Output of a DFT surrogate for real and hypothetical materials

compound	functional	remark	conduction offset (film less substrate) [eV]
La₂Zr₂O₇(110) [Fd-3m] on a RbYS₂(10-14) [R-3m] substrate	ML-r2SCAN+rVV10 with HSE06 band edges	-	0.61
P-3m1 Nd2O2S(0001) on Fd-3m Si(110)	ML-r2SCAN+rVV10 with HSE06 band edges	4f levels left out	0.51
Ba₂NF(0001) [R-3m] on a ZrSiO₄(100) [I4₁/amd] substrate	ML-r2SCAN+rVV10 with HSE06 band edges	-	-0.12
AlN(11-20) [P6₃mc] on a Dy₂O₃(110) [Ia-3] substrate	ML-r2SCAN+rVV10 with HSE06 band edges	4f levels left out	1.35
MgF₂(100) [P4₂/mnm] on a Rb₂O(111) [Fm-3m] substrate, fit 2	ML-r2SCAN+rVV10 with HSE06 band edges	-	-1.13
P4/nmm ThOS(001) on Fm-3m PbF2(111)	ML-r2SCAN+rVV10 with HSE06 band edges	-	-1.69
MgF₂(100) [P4₂/mnm] on a PbTi₃O₇(101) [P2₁/m] substrate	ML-r2SCAN+rVV10 with HSE06 band edges	-	2.58
Cu₃NbSe₄(110) [P-43m] on a WS₂(0001) [P6₃/mmc] substrate	ML-r2SCAN+rVV10 with HSE06 band edges	-	1.16
I4/mmm Na2HgO2(110) on F-43m InP(100)	ML-r2SCAN+rVV10 with HSE06 band edges	-	-0.39
BaTe₂(112) [I4/mcm] on a La₂Si₂O₇(011) [P2₁/c] substrate	ML-r2SCAN+rVV10 with HSE06 band edges	-	-2.57
AlP(110) [F-43m] on a SrIn₂P₂(0001) [P6₃/mmc] substrate	ML-r2SCAN+rVV10 with HSE06 band edges	-	-0.11
Fe₂O₃(0001) [R-3c] on a SrMg₂As₂(0001) [P-3m1] substrate	ML-r2SCAN+rVV10 with HSE06 band edges	-	-0.53
Na₂PtO₂(010) [Immm] on a GaAs(110) [F-43m] substrate, fit 3	ML-r2SCAN+rVV10 with HSE06 band edges	-	1.46
I222 Ag2BaSnS4(010) on R-3m Bi2Se3(0001)	ML-r2SCAN+rVV10 with HSE06 band edges	-	1.55
Ba₂BiSbO₆(10-11) [R-3] on a SiO₂(110) [I-42d] substrate	ML-r2SCAN+rVV10 with HSE06 band edges	-	-1.37
La₂O₂S(0001) [P-3m1] on a RbN₃(112) [I4/mcm] substrate	ML-r2SCAN+rVV10 with HSE06 band edges	-	-0.59
TiO₂(101) [I4₁/amd] on a SrTa₂O₆(001) [Pnma] substrate	ML-r2SCAN+rVV10 with HSE06 band edges	-	-1.21
SrS(100) [Fm-3m] on a Cu₂ZnSnS₄(001) [I-4] substrate, fit 2	ML-r2SCAN+rVV10 with HSE06 band edges	-	0.99
ZrO₂(111) [Fm-3m] on a CuPN₂(100) [I-42d] substrate	ML-r2SCAN+rVV10 with HSE06 band edges	-	-0.38
R3m CsGeI3(11-20) on P63/mmc YCuO2(11-22)	ML-r2SCAN+rVV10 with HSE06 band edges	-	-2.51
ZnAl₂O₄(100) [Fd-3m] on a MoSe₂(0001) [P6₃/mmc] substrate	ML-r2SCAN+rVV10 with HSE06 band edges	-	1.45
InBr(010) [Cmcm] on a GaAs(110) [F-43m] substrate	ML-r2SCAN+rVV10 with HSE06 band edges	-	-0.02
P-3m1 Pr2O2S(0001) on Fm-3m BaF2(111)	ML-r2SCAN+rVV10 with HSE06 band edges	4f levels left out	-1.11
SiSe₂(100) [Ibam] on an Al₂O₃(0001) [R-3c] substrate	ML-r2SCAN+rVV10 with HSE06 band edges	-	-4.86
YPtSb(110) [F-43m] on a PbTe(110) [Fm-3m] substrate	ML-r2SCAN+rVV10 with HSE06 band edges	-	1.17
AgCl(100) [Fm-3m] on a PbZrO₃(100) [Pbam] substrate	ML-r2SCAN+rVV10 with HSE06 band edges	-	-1.31
HfSiO₄(100) [I4₁/amd] on a P₂O₅(100) [Pnma] substrate	ML-r2SCAN+rVV10 with HSE06 band edges	-	2.26
NaTmS₂(10-14) [R-3m] on a CdS(110) [F-43m] substrate	ML-r2SCAN+rVV10 with HSE06 band edges	4f levels left out	1.02
Fm-3m KF(100) on Fd-3m C(110)	ML-r2SCAN+rVV10 with HSE06 band edges	-	2.35
CaWO₄(001) [I4₁/a] on a CuInO₂(11-20) [R-3m] substrate	ML-r2SCAN+rVV10 with HSE06 band edges	-	0.95
P21/c La2SiO5(010) on I4/mmm Ca4P2O(001), fit 2	ML-r2SCAN+rVV10 with HSE06 band edges	-	0.84
In₂S₃(001) [I4₁/amd] on a BeO(11-20) [P6₃mc] substrate	ML-r2SCAN+rVV10 with HSE06 band edges	-	-5.47